film of Hf$_5$Ga$_3$ on AlGaAs$_2$(001) by ML-r2SCAN → interfacial energy σ 0.18 J/m2
NbSn$_2$ intermetallic (I4/mcm), interstitial Sn (Sn$_\text{i}$) diffusion, path: the easiest by ML-r2SCAN on a learned potential's paths → migration barrier 0.13 eV
junction between In$_{0.5}$Ga$_{0.5}$As$_{0.9375}$Sb$_{0.0625}$ and In$_{0.25}$Al$_{0.75}$As$_{0.625}$Sb$_{0.375}$, pseudomorphic on GaSb(001) by ML-HSE06 with spin–orbit coupling (remark: this method failed a lab check) → electron barrier from In$_{0.5}$Ga$_{0.5}$As$_{0.9375}$Sb$_{0.0625}$ into In$_{0.25}$Al$_{0.75}$As$_{0.625}$Sb$_{0.375}$ 1.00 eV
HfTa$_3$ intermetallic (P6$_3$/mmc), (10$\bar{1}$0) surface plane by ML-r2SCAN+rVV10 → work function 4.17 eV